Estimated by a model fitted to DFT

1. SrZnF4 (101) deposited on LaNbO4 (110): estimated r²SCAN+rVV10 work of separation 1.6 J/m²
2. P-3m1 HfSe2(0001) on R-3c GaF3(0001): estimated r²SCAN+rVV10 work of separation 0.1 J/m²